# ML estimates for possibly hypothetical materials

Calculations on KLiPNO6 [P2_1] with ML-DFT-HSE06 yield an estimated energy band gap of 5.09 eV.
Calculations on Sc3Al3C2O5 [P63/mmc] with ML-DFT-HSE06 yield an estimated energy band gap of 1.47 eV.
With ML-DFT-HSE06, we obtain for C7H5Li3O2 [P-1] an estimated energy band gap of 4.44 eV.
Calculations on Hf3O3P2 [Cm] with ML-DFT-HSE06 yield an estimated energy band gap of 1.74 eV.
Calculations on Sr3Zn2PbO6 [C2/c] with ML-DFT-HSE06 yield an estimated energy band gap of 3.61 eV.
With ML-DFT-HSE06, we obtain for C9H10HoNO9 [P-1] (remark: 4f levels left out) an estimated energy band gap of 4.19 eV.
Calculations on YPO4 [P-62m] with ML-DFT-HSE06 yield an estimated energy band gap of 7.14 eV.
Calculations on HgGaSCl [P3m1] with ML-DFT-HSE06 yield an estimated energy band gap of 1.99 eV.
Calculations on Cd8(NH2)3(OH)2F11 [P1] with ML-GW (G0W0 from r2SCAN) yield an estimated energy band gap of 4.54 eV.
With ML-HSE06+D3, we obtain for GaSeI [P3m1] an estimated energy band gap of 1.70 eV.
With ML-DFT-HSE06, we obtain for SmAgUO5 [Pbca] (remark: 4f levels left out) an estimated energy band gap of 3.02 eV.
With ML-DFT-HSE06, we obtain for Rb2SiH2F4 [C2/m] an estimated energy band gap of 7.83 eV.